Predictions of a model fitted to DFT for real and hypothetical materials (not simulated directly)

compound & theory & remark & electron barrier [eV] \\
\hline
I4/mmm MoSi$_2$ (001) on a Pmc2$_1$ AlGaN$_2$ (010) [wurtzite (10-10)] substrate & ML-r²SCAN+rVV10 with HSE06 band edges & this method failed a lab check & 1.6 \\
Fm-3m Pd (100) on a P3m1 CuScS$_2$ (11-20) substrate & ML-r²SCAN+rVV10 with HSE06 band edges & this method failed a lab check & 0.9 \\
Fm-3m La (111) on an I-42d AgGaSe$_2$ (110) substrate & ML-r²SCAN+rVV10 with HSE06 band edges & this method failed a lab check & -0.1 \\
I4/mcm Hf$_2$Ge (112) on an I4/mmm Ba$_2$ZrO$_4$ (001) substrate & ML-r²SCAN+rVV10 with HSE06 band edges & this method failed a lab check & 0.3 \\
P4/mbm Hf3Ge2(110) on R3m InTe(0001) & ML-r²SCAN+rVV10 with HSE06 band edges & this method failed a lab check & 0.7 \\
Im-3m Na (110) on a P6$_3$/mmc InSe (0001) substrate & ML-r²SCAN+rVV10 with HSE06 band edges & this method failed a lab check & 0.0 \\
Cmcm CaTi2O4(001) on F-43m AlP(110) & ML-r²SCAN+rVV10 with HSE06 band edges & this method failed a lab check & 0.6 \\
Pm-3m NdCd (100) on a Pnma SrHfO$_3$ (010) substrate & ML-r²SCAN+rVV10 with HSE06 band edges & this method failed a lab check; 4f levels left out & 0.9 \\
P63/mmc Ti(10-10) on F-43m ScPdSb(110) & ML-r²SCAN+rVV10 with HSE06 band edges & this method failed a lab check & 0.4 \\
P6/mmm ScB$_2$ (10-11) on a F-43m CdSe (110) substrate & ML-r²SCAN+rVV10 with HSE06 band edges & this method failed a lab check & -0.3 \\
Fm-3m Pt (111) on a P6$_3$mc BeO (10-10) substrate & ML-r²SCAN+rVV10 with HSE06 band edges & this method failed a lab check & 5.6 \\
Pnma Co$_2$Si (101) on a Fm-3m CaSe (100) substrate, coincidence cell 2 & ML-r²SCAN+rVV10 with HSE06 band edges & this method failed a lab check & 0.9 \\
Fd-3m PrMg$_2$ (100) on a Pnnm In$_4$Se$_3$ (010) substrate & ML-r²SCAN+rVV10 with HSE06 band edges & this method failed a lab check; 4f levels left out & 0.0 \\
Pm-3m TmTl (110) on a F-43m ScPtSb (110) substrate & ML-r²SCAN+rVV10 with HSE06 band edges & this method failed a lab check; 4f levels left out & 0.8 \\
P6$_3$/mmc Os (0001) on a Pnma SrCO$_3$ (100) substrate & ML-r²SCAN+rVV10 with HSE06 band edges & this method failed a lab check & 3.1 \\
I4$_1$/amd WB (001) on a R-3c Al$_2$O$_3$ (01-12) substrate & ML-r²SCAN+rVV10 with HSE06 band edges & this method failed a lab check & 4.0 \\